Estimated by a model fitted to DFT

formula & space group & case & method & result \\
\hline
monoclinic HfO2 & P21/c, no. 14 & complex formed by a Mo-for-Hf substitution and a Mo-for-Hf substitution (Mo_Hf–Mo_Hf) & surrogate HSE06 hybrid DFT & binding energy for E_F = E_v + E_g/2 (positive means attraction) -0.05 eV \\
wurtzite OZn & P63mc, no. 186 & complex formed by a Ga-for-Zn substitution and a Sn-for-Zn substitution (Ga_Zn–Sn_Zn) & estimated HSE06 hybrid DFT & binding energy for E_F = E_v + E_g/2 (positive means attraction) -0.85 eV \\
m-O2Zr & - & complex formed by a N-for-O substitution and the Li interstitial (N_O–Li_i) & estimated HSE06 hybrid DFT & binding energy for neutral pair from neutral constituents (positive means attraction) 3.92 eV \\
zinc(II) selenide & - & B on the Zn site complexed with a native Zn interstitial & surrogate HSE06 hybrid DFT & binding energy for B_Zn^+1 + Zn_i^0 -> (B_Zn–Zn_i)^+1 (positive means attraction) 1.43 eV \\